Approximate values: calculated results with some random noise added.

Within approximate HSE06, the donor ionization energy (+/0) for an aluminum-site vacancy neighboring an yttrium dopant on an aluminum site ($\mathrm{V_{Al}}$–$\mathrm{Y_{Al}}$) in corundum (alumina) (remark: Y_Al–v_Al(+1) can rearrange into a lower defect; the host may rearrange around Y_Al–v_Al(+1); Y_Al–v_Al can rearrange into a lower defect) comes to about 7.3 eV.
Next is a nitrogen dopant on an oxygen site ($\mathrm{N_{O}}$) in hafnon (hafnium silicate), where approximate HSE06 puts the donor ionization energy (+/0) at about 5.83 eV.
Density functional theory with approximate HSE06 puts the transition level ε(3−/4−) measured down from the CBM for an yttrium dopant on a hafnium site neighboring a tantalum dopant on a hafnium site ($\mathrm{Y_{Hf}}$–$\mathrm{Ta_{Hf}}$) in o-hafnium oxide (Pca2$_1$) (remark: some electrons of Ta_Hf–Y_Hf(-3) may be the host's own; some electrons of Ta_Hf–Y_Hf(-4) may be the host's own) at 0.98 eV.
This section concerns a carbon dopant on a nitrogen site neighboring an aluminum dopant on a boron site ($\mathrm{C_{N}}$–$\mathrm{Al_{B}}$) in h-boron nitride, whose donor ionization energy (+/0) in approximate HSE06 is about 5.0 eV.
Applied to La on Ca's site next to O on F's site in CaF2 (Fm-3m) (remark: the host may rearrange around La_Ca–O_F(-2)), approximate HSE06 gives the transition level ε(0/2−) measured down from the CBM as -0.14 eV.
With approximate HSE06, the transition level ε(4+/3+) measured down from the CBM for Hf on Si's site next to Si on N's site in β-Si3N4 (P63/m) (remark: Hf_Si–Si_N(+4) may not be converged; Hf_Si–Si_N(+3) may not be converged) is about 5.19 eV.
According to approximate HSE06, the transition level ε(3−/4−) measured down from the CBM for Si on Hf's site next to Ti on Hf's site in HfO2 (Pca21) (remark: Si_Hf–Ti_Hf(-4) may not be converged) equals 0.40 eV.
At the approximate HSE06 level, the donor ionization energy (+/0) for an oxygen interstitial ($\mathrm{O_{i}}$) in IGZO (InGaZnO$_4$) (P2/m, chemically ordered alloy) is 1.94 eV.
We consider an arsenic-site vacancy neighboring a tin dopant on a gallium site ($\mathrm{V_{As}}$–$\mathrm{Sn_{Ga}}$) in zinc blende gallium arsenide (F$\bar{4}$3m) (remark: Sn_Ga–v_As(-1) can rearrange into a lower defect; Sn_Ga–v_As can rearrange into a lower defect), for which the approximate HSE06 transition level ε(0/−) measured down from the CBM is about 0.42 eV.
We consider a nitrogen dopant on an oxygen site ($\mathrm{N_{O}}$) in zircon-type ZrSiO$_4$, for which the approximate HSE06 transition level ε(0/−) measured down from the CBM is 3.77 eV.
For interstitial hydrogen neighboring a strontium dopant on a lanthanum site ($\mathrm{H_{i}}$–$\mathrm{Sr_{La}}$) in rhombohedral perovskite lanthanum aluminate, we find the approximate HSE06 donor ionization energy (+/0) to be about 5.44 eV.
The approximate HSE06 result for the donor ionization energy (+/0) of Sn on Ga's site next to Zn on Ga's site in InGaZnO4 (P2/m, an ordered alloy) is 3.09 eV.
Question: For a fluorine dopant on an oxygen site neighboring a boron dopant on a magnesium site ($\mathrm{F_{O}}$–$\mathrm{B_{Mg}}$) in B1 magnesium oxide (remark: B_Mg–F_O can rearrange into a lower defect), what is the donor ionization energy (+/0) in approximate HSE06? Answer: about 1.0 eV.
